compound	symmetry	case	theory	remark	result
orthorhombic perovskite SrRuO3 (010)/rhombohedral NaYS2 (10-14) stack	-	-	ML-r2SCAN+rVV10	-	shortest distance across 2.22 Å
Mg9GaIn2	P4/mmm, #123	-	ML-r2SCAN	-	states at Fermi level 0.383 per eV per atom
Sr4Sb2O	I4/mmm	(112) surface, from the bulk band edges	ML-HSE06	-	electron affinity 0.86 eV
Li2ThCo2	I4/mmm, #139	-	ML-r2SCAN	-	volume 17.0 Å³/atom
Y3In3TiO8	R-3m, #166	-	ML-r2SCAN	-	elastic constant (C11) 178 GPa
S17H9Cl2NO3Zn	P-1	-	ML-r2SCAN+rVV10	-	hole density of states mass 6.5 m_e
Ta5Nb2	C2/m	-	ML-r2SCAN	-	daylight through a 10 nm film 38.7 %
Na2Zr6O6N3	P2_1, #4	-	ML-r2SCAN	-	states at Fermi level with spin-orbit coupling 0.169 per eV per atom
IrCu2Zn4	Cmmm, #65	-	ML-r2SCAN	-	reflectance (633 nm) 65.8 %
NbCo2Rh	P4/mmm, #123	-	ML-r2SCAN	-	mean interband ε2 from 800 to 2500 nm 26.4
Sc3Mg2Co	Cmmm, #65	-	ML-r2SCAN	-	reflectance (dip in reflectance) 49.1 %
C12H12Br2CdO2	C2/c, #15	-	ML-r2SCAN+rVV10	-	elastic constant (C12) 10 GPa
BaMg6Ag2	P4/mmm, #123	-	ML-r2SCAN	-	mean interband ε2 from 800 to 2500 nm 40.6
BaZnAlGa2	Imm2	-	ML-r2SCAN	-	highest plasma frequency 5.20 eV
NaLi3HgGd4Mg3Si4O16F8	C2, #5	-	ML-HSE06	-	largest atomic moment 6.9 μB
NaCuIn2Te4	I-4, #82	-	ML-r2SCAN	-	cohesive energy 2.85 eV/atom
Al3In3NiPd7	P-3m1, #164	-	ML-r2SCAN	-	reflectance (550 nm) 53.8 %
La2MnIr3Ti4	P-4m2	-	ML-r2SCAN	-	resistivity times mean free path 21.2 ×10⁻¹⁶ Ω m²
Ta4Ir5As5	I-4, #82	-	ML-r2SCAN	-	log moment slope with log volume 2.17
Ag2CuPbSe3O	Cm, #8	-	ML-r2SCAN+rVV10	-	elastic constant (C66) 10.5 GPa
SrSm2ZnO5	Pnma, #62	-	ML-r2SCAN	-	electron mass (along c) 0.91 m_e
cubic CaF2 (111)/cubic ZnSe (110) stack	-	-	ML-r2SCAN+rVV10	-	interface dipole -1.01 eV
Rb6Zn3PS5I7	P1, #1	-	ML-r2SCAN shifted to the HSE06 gap	-	predicted onset above band gap 0.171 eV
Ti4GaNi	P4/mmm	-	ML-r2SCAN	probably metallic, and in good metals electrons carry most of the heat	minimum lattice thermal conductivity 1.13 W/(m K)
antifluorite Na2Te (111)/cubic Ag2O (110) stack	-	-	ML-r2SCAN+rVV10	-	interface dipole -1.32 eV
TiRh2Al3	P4/mmm, #123	-	ML-r2SCAN	-	states at the Fermi level 0.346 per eV per atom
cubic Xe (100) deposited on tetragonal SnF4 (001)	-	-	ML-r2SCAN+rVV10 with HSE06 band edges	-	conduction offset (film less substrate) 4.92 eV
TiTl3P2O10	P2/m, #10	-	ML-r2SCAN shifted to the HSE06 gap	-	onset of direct absorption at 10 per μm 3.20 eV
ZnFe(NO)(CN)5	I4mm, #107	-	ML-r2SCAN	-	electron density of states mass 8.6 m_e
Cd2GaSbO6	P2_1, #4	-	ML-HSEsol	-	predicted least direct gap 2.64 eV
CsAg2Be6(BO3)5	C2, #5	-	ML-r2SCAN	-	vibrational free energy (600 K) 19 meV/atom
Ra3Tl2Ag9O8F2	Pbcm, #57	-	ML-r2SCAN	-	cohesive energy with spin-orbit coupling 3.62 eV/atom